Surrogate-model predictions

With ML-predicted DFT-HSE06, we obtain for the complex formed by hydrogen at an interstitial site and lithium substituting for gallium in gallium monoarsenide a binding energy (positive if they attract) (Li_Ga(-1) + H_i(+1) → Li_Ga–H_i(0)) of 1.1 eV.
With ML-DFT-HSE06, we obtain for the complex formed by tantalum substituting for silicon and phosphorus substituting for silicon in disilicon dinitride oxide (Cmc2₁, orthorhombic) a binding energy (positive if they attract) (P_Si(-3) + Ta_Si(-1) → P_Si–Ta_Si(-4)) of -0.01 eV.
Calculations on the complex formed by zinc substituting for lanthanum and strontium substituting for lanthanum in rhombohedral perovskite lanthanum aluminum oxide with ML-estimated DFT-HSE06 yield a binding energy (positive if they attract) (Fermi level at the valence band's top) of 0.53 eV.
With ML-predicted DFT-HSE06, we obtain for the complex formed by copper at an interstitial site and bromine substituting for oxygen in α-aluminium oxide a binding energy (positive if they attract) (Br_O(+1) + Cu_i(+3) → Br_O–Cu_i(+4)) of -0.73 eV.
Calculations on Ga on Si's site next to Sn on Si's site in α-quartz SiO2 (P3221) with ML-predicted DFT-HSE06 yield a binding energy (positive if they attract) (between neutral defects) of 0.15 eV.
With ML-DFT-HSE06, we obtain for the complex formed by a gallium self-interstitial and niobium substituting for gallium in gallium mononitride a binding energy (positive if they attract) (Nb_Ga(0) + Ga_i(+1) + e⁻ → Nb_Ga–Ga_i(0)) of 1.57 eV.
With ML-estimated DFT-HSE06, we obtain for the complex formed by iron at an interstitial site and a substitutional arsenic impurity in elemental silicon a binding energy (positive if they attract) (Fermi level at the conduction band's bottom) of 0.09 eV.
Calculations on Ni on Ga's site next to Te on O's site in β-Ga2O3 (C2/m) with estimated DFT-HSE06 yield a binding energy (positive if they attract) (Fermi level at the host's own trapped hole's level) of 0.82 eV.
With ML-estimated DFT-HSE06, we obtain for the complex formed by lithium at an interstitial site and carbon substituting for hafnium in o-hafnium dioxide (Pca2₁, orthorhombic) a binding energy (positive if they attract) (between neutral defects) of 2.67 eV.
With estimated DFT-HSE06, we obtain for Hf on Al's site next to Se on N's site in wurtzite AlN (P63mc) a binding energy (positive if they attract) (between neutral defects) of 1.25 eV.
Calculations on the complex formed by copper at an interstitial site and chlorine at an interstitial site in zircon-type hafnium(IV) silicate with estimated DFT-HSE06 yield a binding energy (positive if they attract) (between neutral defects) of 3.44 eV.
Calculations on the complex formed by tungsten substituting for molybdenum and nickel substituting for molybdenum in molybdenite (molybdenum(IV) sulfide) (P6₃/mmc, hexagonal) with surrogate DFT-HSE06 yield a binding energy (positive if they attract) (Ni_Mo(0) + W_Mo(0) → Ni_Mo–W_Mo(0)) of -0.15 eV.
Calculations on the complex formed by manganese at an interstitial site and tantalum substituting for tin in cassiterite (tin(IV) oxide) with surrogate DFT-HSE06 yield a binding energy (positive if they attract) (Ta_Sn(+1) + Mn_i(+4) → Ta_Sn–Mn_i(+5)) of -1.21 eV.
With ML-estimated DFT-HSE06, we obtain for the complex formed by molybdenum substituting for indium and iodine substituting for oxygen in bixbyite indium sesquioxide (Ia-3, cubic) a binding energy (positive if they attract) (Fermi level at the conduction band's bottom) of -0.2 eV.
With ML-estimated DFT-HSE06, we obtain for the complex formed by antimony substituting for boron and carbon substituting for nitrogen in h-boron nitride (P6₃/mmc, hexagonal) a binding energy (positive if they attract) (Fermi level at the conduction band's bottom) of 0.18 eV.
Calculations on the complex formed by manganese substituting for carbon and magnesium substituting for silicon in 4H-carborundum with ML-predicted DFT-HSE06 yield a binding energy (positive if they attract) (Fermi level at the conduction band's bottom) of -0.19 eV.
With surrogate DFT-HSE06, we obtain for Ti on Ge's site next to interstitial H in α-quartz GeO2 (P3121) a binding energy (positive if they attract) (Ti_Ge(0) + H_i(-1) → Ti_Ge–H_i(-1)) of 0.59 eV.
Calculations on the complex formed by gallium substituting for cerium and boron substituting for cerium in cubic cerium(IV) oxide with ML-estimated DFT-HSE06 yield a binding energy (positive if they attract) (B_Ce(+2) + Ga_Ce(+1) → B_Ce–Ga_Ce(+3)) of 0.86 eV.
With ML-estimated DFT-HSE06, we obtain for the complex formed by tellurium substituting for oxygen and arsenic substituting for yttrium in cubic yttrium(III) oxide a binding energy (positive if they attract) (Fermi level at mid-gap) of 1.69 eV.
With ML-predicted DFT-HSE06, we obtain for the complex formed by nickel at an interstitial site and a substitutional bismuth impurity in germanium a binding energy (positive if they attract) (between neutral defects) of -0.1 eV.
Calculations on the complex formed by tellurium substituting for oxygen and sodium substituting for zinc in zinc monoxide with ML-DFT-HSE06 yield a binding energy (positive if they attract) (Na_Zn(-1) + Te_O(0) → Na_Zn–Te_O(-1)) of 0.11 eV.
Calculations on the complex formed by beryllium at an interstitial site and silicon substituting for cadmium in cadmium(II) telluride with estimated DFT-HSE06 yield a binding energy (positive if they attract) (Si_Cd(0) + Be_i(+2) + e⁻ → Si_Cd–Be_i(+1)) of 0.82 eV.
With estimated DFT-HSE06, we obtain for the complex formed by copper at an interstitial site and a missing oxygen atom in wurtzite beryllium monoxide a binding energy (positive if they attract) (v_O(+2) + Cu_i(+1) → v_O–Cu_i(+3)) of -0.66 eV.
Calculations on the complex formed by hydrogen at an interstitial site and manganese substituting for magnesium in magnesium monoxide with estimated DFT-HSE06 yield a binding energy (positive if they attract) (Mn_Mg(0) + H_i(0) → Mn_Mg–H_i(0)) of 1.44 eV.
Calculations on interstitial Cu next to interstitial Ni in zinc-blende SiGe (F-43m) (an ordered alloy) with ML-estimated DFT-HSE06 yield a binding energy (positive if they attract) (Cu_i(-1) + Ni_i(0) → Cu_i–Ni_i(-1)) of 0.39 eV.
Calculations on the complex formed by tungsten substituting for hafnium and aluminum substituting for hafnium in hafnium zirconate (Pc, monoclinic) (ordered arrangement of the alloy atoms) with ML-estimated DFT-HSE06 yield a binding energy (positive if they attract) (Al_Hf(+1) + W_Hf(+2) → Al_Hf–W_Hf(+3)) of 0.12 eV.
With ML-estimated DFT-HSE06, we obtain for F on P's site next to Zr on Ga's site in zinc-blende GaP (F-43m) a binding energy (positive if they attract) (F_P(+1) + Zr_Ga(+1) → F_P–Zr_Ga(+2)) of 0.34 eV.
With estimated DFT-HSE06, we obtain for the complex formed by tungsten substituting for zirconium and magnesium substituting for zirconium in zircon (ZrSiO₄) a binding energy (positive if they attract) (Mg_Zr(-1) + W_Zr(+2) → Mg_Zr–W_Zr(+1)) of 0.78 eV.
With ML-estimated DFT-HSE06, we obtain for the complex formed by a substitutional sulfur impurity and a substitutional nickel impurity in diamond (carbon) a binding energy (positive if they attract) (between neutral defects) of 5.23 eV.
Calculations on Ge on Si's site next to interstitial C in beta-Si3N4 (P63/m) with surrogate DFT-HSE06 yield a binding energy (positive if they attract) (between neutral defects) of 0.27 eV.
Calculations on Fe on Sn's site next to In on Sn's site in α-SnO (P4/nmm) with ML-DFT-HSE06 yield a binding energy (positive if they attract) (Fe_Sn(+1) + In_Sn(-1) + h⁺ → Fe_Sn–In_Sn(+1)) of 0.32 eV.
Calculations on Sb on In's site next to interstitial F in zinc-blende InP (F-43m) with ML-estimated DFT-HSE06 yield a binding energy (positive if they attract) (Fermi level at the valence band's top) of 0.15 eV.